| Compound | Functional | Remark | Electron barrier [eV] |
|---|---|---|---|
| InAs channel with a Sn0.8B0.2O1.38N0.35 dielectric | ML-r2SCAN with hybrid band edges | a learned potential made the glass; this method failed a lab check | 1.16 |